# Neural-network predictions for real and hypothetical materials (not first-principles results)

When Pt₅Ta₃ (space group Im3̄m, No. 229) is calculated with ML-DFT (r2SCAN), the modulus of rigidity (G) is 88 GPa. We ran ML-HSE06 + spin-orbit coupling on In0.125Al0.0625Ga0.8125As0.125Sb0.875/In0.875Ga0.125As on InAs(001) (remark: this method failed a lab check) and found that its CBO (second layer relative to the first layer) is -0.8 eV. We ran an ML model of a learned potential on a-S-Ge-As (17 at.% Ge and 13 at.% As, balance S) and found that its ρ is 2.5 g/cm^3. We ran ML-hybrid DFT (HSE06) on Mg2ScWO6 (space group P1) and found that its estimated VBM–CBM gap is 1.7 eV.